Output of a DFT surrogate for possibly hypothetical materials (not calculations):

ML-r2SCAN gives Zr2Cu on diamond(110) an interface energy per unit area of 2.7 J m-2. ML-r2SCAN gives monoclinic LaLiP2O7 (C2/m, No. 12) a me* of 19 m0. ML-r2SCAN predicts that SrTaF7 (P21/m) has a total (electronic + ionic) dielectric constant of 9. an ML model of a dielectric-dependent hybrid + SOC gives a SrSnO3/KTaO3 heterostructure (substrate: AgNbO3(001)) (remark: this method failed a lab check) a VBO (SrSnO3 − KTaO3) of -0.4 eV. ML-r²SCAN+rVV10 predicts that amorphous W55Al30Zn15 oxynitride with 49% N (remark: a learned potential made the glass) has a formation energy of -1.6 eV per atom. ML-r2SCAN gives orthorhombic InScBeS4 (Imma, No. 74) (at 300 K) a kL (no isotope scattering) of 6 W/m·K. ML-r2SCAN gives tetragonal AlCuPdLa (I4/mmm, No. 139) an incompressibility of 81 GPa. ML-r2SCAN gives an isolated Ti solute atom in tetragonal Sn (I41/amd, No. 141) a dissolution energy from the elemental solute of 0.6 eV. ML-r2SCAN predicts that the crystalline Mo3WN4/a-ZrO2 interface, with 4.5 O/nm² at the interface (remark: a learned potential made the glass) has an unrelaxed interfacial separation energy per unit area of 3.9 J m-2. ML-r²SCAN with hybrid band edges predicts that amorphous Nb0.7Mg0.3O2.05 on monolayer WSe2 (remark: a learned potential made the glass; this method failed a lab check) has a CBO (Nb0.7Mg0.3O2.05 − WSe2) of 0.1 eV. ML-DD-RSH-CAM predicts that a substitutional Nb impurity at the Zr site in rhombohedral Zr7Ba2O16 (R-3, No. 148) (remark: further charges may be stable) has an acceptor level (0/1-) above Ev of 5.4 eV. ML-r2SCAN predicts that the (110) surface of YCr2In20 (Fd-3m) has a workfunction of 4.1 eV. ML-r²SCAN+rVV10 gives orthorhombic Cu5Au5Ce2 (Cmmm, No. 65) a shear modulus of 44 GPa. ML-r²SCAN+rVV10 with HSE06 band edges gives the BAs (110)/AlGaN2 (100) [wurtzite (11-20)] heterojunction a VBO (BAs − AlGaN2) of 2.4 eV. an ML model of a learned potential gives melt-quenched amorphous Si0.69La0.31O1.144N0.467 a density (d) of 4.0 g/cm^3. ML-r²SCAN and HSE06 gives monoclinic Cr3InZn2S8 (P21, No. 4) a total (electronic + ionic) dielectric constant of 11.